# Learned estimates of DFT results for known or invented materials (not calculations)

Crystal & Space group & Theory & Result \\
\hline
orthorhombic La$_4$Rh$_3$Ir & No. 25 & ML-r²SCAN & rms band velocity at the Fermi level 4.81 ×10⁵ m/s \\
orthorhombic Mg$_6$Cu$_5$Ga & No. 65 & ML-r²SCAN & lowest of the three principal unscreened plasma energies 6.80 eV \\
rhombohedral GaCr$_3$VSe$_8$ & No. 160 & ML-r²SCAN & reflectance at 650 nm 33.9 % \\
ScCuS2 & Pnma & ML-r²SCAN & estimated dE_g/d ln V 0.72 eV \\
tetragonal La$_2$Pd$_4$CP$_3$ & No. 115 & ML-r²SCAN & lowest bulk plasmon energy 14.9 eV \\
cubic Sr$_2$Sc$_6$IrCr & No. 225 & ML-r²SCAN & Fermi-level density of states 0.74 per eV per atom \\
monoclinic H$_{29}$C$_{31}$Cl$_5$O$_6$ & No. 15 & ML-r²SCAN+rVV10 & electron DOS mass m$_{de}$ 8.6 m₀ \\
Y6Ti3Co2Ge3Ru3 & I-4c2 & ML-r²SCAN & Pugh's ductility index (B/G) 2.15 \\
rhombohedral Zr$_4$Cu$_2$Te$_9$Se$_4$ & No. 155 & ML-r²SCAN & total DOS at the Fermi energy 0.290 per eV per atom \\
LaMnO4 & I41/amd & ML-r²SCAN+U & FM stabilisation energy against the most favourable competing order -5 meV per magnetic atom \\
tetragonal Li$_2$InScS$_4$ & No. 82 & ML-r²SCAN & m$_{dh}$* 3.9 m₀ \\
tetragonal V$_2$RuGa$_2$ & No. 127 & ML-r²SCAN & reflectance at 650 nm 54.9 % \\